Estimates for ideal, clean interfaces

ML-r2SCAN+rVV10 predicts that Cmcm BaPd(111) on R-3m NaRhO2(0001) (remark: this method failed a lab check: work of separation) has a work of separation of 0.92 J/m2.
ML-r2SCAN+rVV10 predicts that Cu2ZnSnSe4(001) (I-4) deposited on PrOCl(001) (P4/nmm) has a work of separation of 0.46 J/m2.
ML-r2SCAN+rVV10 gives NbGe2(10-10) (P6222) deposited on Co(10-10) (P63/mmc) a work of separation of 3.33 J/m2.
ML-r2SCAN+rVV10 predicts that Pm-3m SrTl(110) on P-43m Cu3TaS4(110) (remark: this method failed a lab check: work of separation) has a work of separation of 1.46 J/m2.
ML-r2SCAN+rVV10 predicts that V(110) (Im-3m) deposited on LaAlO3(10-14) (R-3c) (remark: this method failed a lab check: work of separation) has a work of separation of 2.27 J/m2.
ML-r2SCAN+rVV10 predicts that Pd(110) (Fm-3m) deposited on Pr2O2Se(01-11) (P-3m1) (remark: this method failed a lab check: work of separation) has a work of separation of 1.78 J/m2.
ML-r2SCAN+rVV10 gives TiSe2(0001) (P-3m1) deposited on Rb2P3(111) (Fmmm) (remark: this method failed a lab check: work of separation) a work of separation of 0.61 J/m2.
ML-r2SCAN+rVV10 predicts that V3Si(100) (Pm-3n) deposited on Cu2MgSiSe4(010) (Pmn21) (remark: this method failed a lab check: work of separation) has a work of separation of 2 J/m2.
ML-r2SCAN+rVV10 predicts that P4/mmm PdHg(110) on Cmcm TiSi2(021) has a work of separation of 2.26 J/m2.
ML-r2SCAN+rVV10 gives P63/mmc Ti2InN(10-10) on R-3m Y2C(0001) a work of separation of 1.52 J/m2.
ML-r2SCAN+rVV10 gives LaCuOS(102) (P4/nmm) deposited on InP(110) (F-43m) a work of separation of 0.85 J/m2.
ML-r2SCAN+rVV10 gives Si2N2O(100) (Cmc21) deposited on K2Se(111) (Fm-3m) a work of separation of 0.88 J/m2.